# Output of a DFT surrogate for materials that may not exist

With ML-r2SCAN+rVV10 with HSE06 band edges, we obtain for the Cu3AsS4(010)/MgH2(101) interface a VBO (Cu3AsS4 − MgH2) of 1.98 eV.

Calculations on Al0.875Ga0.125As0.25Sb0.75/In0.5Ga0.5Sb on In0.1875Al0.8125Sb(001) with ML-HSE06 + spin-orbit coupling (remark: this method failed a lab check) yield a VBO (Al0.875Ga0.125As0.25Sb0.75 − In0.5Ga0.5Sb) of -0.43 eV.

With ML-r2SCAN+rVV10, we obtain for the Cu_Hg + Hg_Cu antisite pair in Cu2HgGeTe4 (I-42m) (charge: 0) a defect formation energy E_form of a closely spaced antisite pair of 0.19 eV.

Calculations on Ca2Cd2Sb3 (C2/m) with ML-r2SCAN+rVV10 yield a rigidity modulus of 24.4 GPa.

With ML-r2SCAN+rVV10 with HSE06 band edges, we obtain for the Dy2O2Te(103)/BaSnO3(100) interface (remark: 4f levels left out) a VBO (Dy2O2Te − BaSnO3) of 2.82 eV.

With ML-r²SCAN, we obtain for the Ba_Ca + Ca_Ba antisite pair in Ba3CaRhO6 (R-3c) (charge: 0) a defect formation energy E_form of a closely spaced antisite pair of 2.09 eV.

With an ML model of the study of adsorption in HSE06+D4 (starting from r2SCAN's structures), we obtain for a (011)-oriented Ir3B surface (Pnma) an adsorption energy ΔE_Cl calculated with HSE06+D4 of -1.39 eV.

With ML-r2SCAN+rVV10, we obtain for Zr4GeTe4 (C2/m) a plasma frequency ωp of 2.46 eV.